Surrogate-model predictions

Fm-3m CaO(100) on I4/mmm OsAl2(001)
functional: ML-estimated r2SCAN+rVV10
work of separation W_sep: 1 J/m2